ML-r2SCAN with spin–orbit coupling predicts that monoclinic RbH2PO4 (P2_1/m, No. 11) has a k-linear conduction-band spin-splitting coefficient of 0.0000 eV Å.
ML-r2SCAN with spin–orbit coupling predicts that monoclinic N6H6S5 (P2_1/c, No. 14) has a k-linear conduction-band spin-splitting coefficient of 0.0000 eV Å.
ML-r2SCAN with spin–orbit coupling predicts that trigonal LiAcZn2H8 (P-3, No. 147) has a k-linear conduction-band spin-splitting coefficient of 0.0000 eV Å.
ML-r2SCAN with spin–orbit coupling gives rhombohedral Sr3V2S8 (R-3m, No. 166) a k-linear conduction-band spin-splitting coefficient of 0.0000 eV Å.
ML-r2SCAN with spin–orbit coupling gives rhombohedral Sr2Ca4Y3Pa3As12 (R3m, No. 160) a k-linear conduction-band spin-splitting coefficient of 0.1545 eV Å.
ML-r2SCAN with spin–orbit coupling predicts that orthorhombic YAuS2 (Ima2, No. 46) has a k-linear conduction-band spin-splitting coefficient of 0.4181 eV Å.
ML-r2SCAN with spin–orbit coupling predicts that CaSrPF (P4/nmm) has a k-linear conduction-band spin-splitting coefficient of 0.0000 eV Å.
ML-r2SCAN with spin–orbit coupling predicts that C16H20Cl4CdN6O8 (P-1) has a k-linear conduction-band spin-splitting coefficient of 0.0000 eV Å.
ML-r2SCAN with spin–orbit coupling gives Tl3Bi2Br9 (Cm) a k-linear conduction-band spin-splitting coefficient of 0.2814 eV Å.
ML-r2SCAN with spin–orbit coupling gives Sr4PbZr3O12 (Im-3m) a k-linear conduction-band spin-splitting coefficient of 0.0000 eV Å.
ML-r2SCAN with spin–orbit coupling gives triclinic C11H9ClAs2O4 (P-1, No. 2) a k-linear conduction-band spin-splitting coefficient of 0.0000 eV Å.
ML-r2SCAN with spin–orbit coupling predicts that monoclinic Rb2Se3 (C2/c, No. 15) has a k-linear conduction-band spin-splitting coefficient of 0.0000 eV Å.
ML-r2SCAN with spin–orbit coupling predicts that orthorhombic CsS2ClO8 (Pnma, No. 62) has a k-linear conduction-band spin-splitting coefficient of 0.0000 eV Å.
ML-r2SCAN with spin–orbit coupling predicts that Sr3BiO3F3 (Pnma) has a k-linear conduction-band spin-splitting coefficient of 0.0000 eV Å.
ML-r2SCAN with spin–orbit coupling gives triclinic BaB2Te2Se6 (P-1, No. 2) a k-linear conduction-band spin-splitting coefficient of 0.0000 eV Å.
ML-r2SCAN with spin–orbit coupling predicts that monoclinic Cs4Ce2Ag4TeS7 (C2, No. 5) has a k-linear conduction-band spin-splitting coefficient of 0.1115 eV Å.
ML-r2SCAN with spin–orbit coupling gives tetragonal Rb4Ba3Gd6Te2O18 (I4_1md, No. 109) a k-linear conduction-band spin-splitting coefficient of 0.1058 eV Å.
ML-r2SCAN with spin–orbit coupling gives monoclinic Sr4Ge2As4P5 (C2/c, No. 15) a k-linear conduction-band spin-splitting coefficient of 0.0000 eV Å.
ML-r2SCAN with spin–orbit coupling predicts that orthorhombic Rb2As3P3H16 (Cmcm, No. 63) has a k-linear conduction-band spin-splitting coefficient of 0.0000 eV Å.
ML-r2SCAN with spin–orbit coupling gives tetragonal RbAuSe (I4/mmm, No. 139) a k-linear conduction-band spin-splitting coefficient of 0.0000 eV Å.
ML-r2SCAN with spin–orbit coupling gives trigonal HgYInF6 (P-31c, No. 163) a k-linear conduction-band spin-splitting coefficient of 0.0000 eV Å.
ML-r2SCAN with spin–orbit coupling gives triclinic C20H34N4S8 (P-1, No. 2) a k-linear conduction-band spin-splitting coefficient of 0.0000 eV Å.
ML-r2SCAN with spin–orbit coupling gives triclinic C12H18Y8O2 (P-1, No. 2) a k-linear conduction-band spin-splitting coefficient of 0.0000 eV Å.
ML-r2SCAN with spin–orbit coupling gives monoclinic TaNbBi2O8 (P2_1/c, No. 14) a k-linear conduction-band spin-splitting coefficient of 0.0000 eV Å.